Surrogate-model predictions

| Crystal | Theory | Remark | Work of separation [J/m²] |
|---|---|---|---|
| InBr(010) on top of ZnSb(001) | surrogate r2SCAN+rVV10 | - | 0.3 |
| Cmcm ScGe(010) on C2/m AlNbO4(001) | surrogate r2SCAN+rVV10 | this method failed a lab check: work of separation | 1 |
| Al(001) coating on Al₂O₃(011̄2) (corundum type) | surrogate r2SCAN+rVV10 | this method failed a lab check: a work of adhesion's change between two substrates | 1.1 |
| P-3m1 NiTe2(0001) on Fm-3m YP(100) | surrogate r2SCAN+rVV10 | - | 0.7 |
| RhTe(101̄0) on top of MgAg(111) | surrogate r2SCAN+rVV10 | - | 1.6 |
| PtGe(101) on top of TbMg(110) | surrogate r2SCAN+rVV10 | - | 3 |
| K₂PtS₂(011) on top of MgBr₂(0001) | surrogate r2SCAN+rVV10 | - | 0.2 |
| TaNi₂(001) on top of NiSb(101̄0) | surrogate r2SCAN+rVV10 | - | 2.9 |
| Na(110) coating on ZrO₂(001) (tetragonal zirconia type) | surrogate r2SCAN+rVV10 | this method failed a lab check: a work of adhesion's change between two substrates | 0.8 |
| VN(100) on top of BaMoO₃(110) | surrogate r2SCAN+rVV10 | - | 1.2 |
| MoP(101̄0) on top of LaPb₃(110) | surrogate r2SCAN+rVV10 | - | 1.9 |
| Pm-3m BaNbO3(110) on Fm-3m CrN(100) | surrogate r2SCAN+rVV10 | this method failed a lab check: work of separation | 1.3 |
| IrGe(001) on top of TbZn(110) | surrogate r2SCAN+rVV10 | - | 3.1 |
| RbO(011) on top of GaP(100) | surrogate r2SCAN+rVV10 | - | 0.5 |
| Be(0001) coating on B-terminated CuAl2-structured W₂B(001) | surrogate r2SCAN+rVV10 | this method has passed no lab check, and failed one on pairs that react | 3.5 |
| AuZn(110) on top of rhombohedral LaAlO₃(112̄0) | surrogate r2SCAN+rVV10 | this method failed a lab check: work of separation | 1.4 |